Estimates, from a fitted model

Columns: ML-estimated dielectric constant; ML-estimated melting point [K]; ML-estimated band gap energy [eV]; ML-estimated Debye temperature [kelvins]
BaBi2CuO5: 22.7 1315 1.59 249
Ni5Se4I2O12 (P-1): 7.6 1216 2.92 305
Ag2PHCS2: 9.9 702 2.66 180
HgCN: 7.3 430 4.32 132
Hf0.6Ti0.4PbO3: 277 1557 3.62 295
BaZrLi3O9: 11.5 1240 4.45 427
Cd2Al2Ge2O9: 10.2 1653 4.47 488
HfFeP2Cl12: 5.2 473 2.97 166
Y2Se3O12: 7.7 1053 5.10 328
Ba5Sb3TaO15: 18.4 1983 4.03 363
CaHCSO5: 6.7 844 6.19 364
NbS4O15: 7.4 569 3.70 304
Ca2BeWS6: 11.7 1258 2.13 279
Hf0.98Y0.02O1.943: 18.8 2875 5.88 476
Ba3Mn2WO9: 24.7 1963 1.50 379
Nd2Bi4O9 (Pbca, #61): 32.2 1390 2.80 270
AlSe: 8.4 1375 2.32 243
Ca3Eu2Zn5O11: 14.7 1838 3.20 396
MgWS4: 10.3 1120 2.05 241
BaSn3SiO9: 10.2 1946 4.24 427
Nb2Cu4O9: 14.5 1550 2.39 384
Cs3SbCl8: 5.5 738 3.36 123
K2Eu6Mn4Ni3S20: 14.2 1316 0.69 259
Sb4Cl4Cs12N2O19: 6.7 900 4.15 162